## Zr15Ti5Zn3Se4 [P-3, trigonal]
ML-DFT (r2SCAN) results
electron-phonon resistivity at 300 K: 188 μΩ-cm